Predictions of a model fitted to DFT for materials that may not exist.

* Rb3GeF7 (P4/mbm): ML-r2SCAN electron Fröhlich coupling constant 6.0
* Ba3Cd2P4 (C2/m): ML-r²SCAN+rVV10 stiffness matrix element C$_{13}$ 27 GPa
* tetragonal Sn$_3$Mo$_2$Fe (P4/mmm): ML-r2SCAN maximum spin moment within an atomic sphere 2.66 μ_B
* triclinic C$_{12}$H$_{20}$Pb$_2$O$_6$ (P-1): ML-r²SCAN+rVV10 shifted to the HSE06 gap optical absorption edge at 10 μm⁻¹ (direct transitions only) 5.57 eV